Typical ML-estimated Poisson's ratio of BaSm$_2$Al$_2$O$_7$ [I4/mmm]: 0.21